Every entry in this file is a machine-learned estimate of what the listed functional would return, not a calculated or measured result. Some random noise has been added.

The ML-predicted HSE06 result for the binding energy (positive if they attract) (between neutral defects) of a defect pair of S in an interstitial position and a Cd atom occupying an Al lattice site in θ-aluminium oxide (C2/m) is 2.2 eV.
For a scandium–silicon defect pair (Sc_Ga–Si_Sb) in zinc-blende gallium antimonide (F-43m), the binding energy (positive if they attract) (between neutral defects) expected from ML-predicted HSE06 is 0.0 eV.
When Se on O's site next to Te on O's site in wurtzite BeO (P63mc) is treated with ML-predicted HSE06, the binding energy Eb (positive means attraction) for neutral defects is 1.08 eV.
Next is Ca on Sc's site next to interstitial Cl in cubic Sc2O3 (Ia-3), where ML-predicted HSE06 puts the E$_b$ (neutral defects, energy released on pairing) at 0.8 eV.
When an O-site vacancy complexed with a Ti interstitial in orthorhombic Si2N2O (Cmc2_1, #36) is treated with ML-predicted HSE06, the E_bind for neutral defects (energy cost of separating the pair) is 2.9 eV.
The value we adopt for the ML-predicted HSE06 neutral binding energy (referenced to the two isolated neutral defects, positive if pairing is favoured) of tin at a site normally held by Te as a nearest neighbour of a single oxygen atom replacing Mo in molybdenum ditelluride monolayer is 1.3 eV.
Property: binding energy (positive if they attract) (between neutral defects); system: interstitial Cu next to interstitial Mo in C (Fd-3m); ML-predicted HSE06 value: 3.2 eV.
Note that the ML-predicted HSE06 pairing energy (> 0 is attractive) for neutral pair from neutral constituents for substitutional vanadium neighboring substitutional magnesium in cubic diamond (carbon) is 6.47 eV.
ML-predicted HSE06 pairing energy (positive if bound) for neutral pair from neutral constituents for a Br–Pd defect pair (Br_C–Pd_i) in 3C-SiC: about 1.5 eV.
For the binding energy of the complex (> 0 is attractive) for neutral pair from neutral constituents for an interstitial N atom complexed with a N-on-O substitution in α-tin monoxide (#129), the ML-predicted HSE06 value is 0.7 eV.
For the O_F–Znᵢ complex in CaF₂ (No. 225), we find the ML-predicted HSE06 pair binding energy (neutral pair from neutral constituents, > 0 is attractive) to be 6.03 eV.
Q: What is the ML-predicted HSE06 complex binding energy for neutral pair from neutral constituents (isolated defects minus complex) for the Ni-C pair (Ni_Ga–C_As) in cubic GaAs? A: about -0.6 eV.
The ML-predicted HSE06 prediction for the association energy for neutral pair from neutral constituents (energy cost of separating the pair) of the As_F–Br_F pair in CaF2 (#225) is 0.4 eV.
Here the binding energy E_b (positive means attraction) for neutral defects for Sb on Cd's site next to Se on Te's site in zinc-blende CdTe (F-43m) is given by ML-predicted HSE06 as 0.45 eV.
Method: ML-predicted HSE06; property: association energy for neutral defects (positive if bound); structure: the Se(Te)-S(i) complex in cubic zinc telluride; value: 0.6 eV.
Note that the ML-predicted HSE06 binding energy (positive if they attract) (between neutral defects) for the platinum-hydrogen pair (Pt_Ti–H_O) in anatase titanium dioxide is 1.52 eV.
The ML-predicted HSE06 value of the pairing energy for neutral pair from neutral constituents (positive means attraction) for a vacancy of Y next to C on O's site in cubic Y2O3 (Ia-3) is about 5.1 eV.
